compound	method	rigid work of separation [J m⁻²]
Ir(100)/monolayer WSSe (Se side down) junction	ML-r2SCAN+rVV10	1.41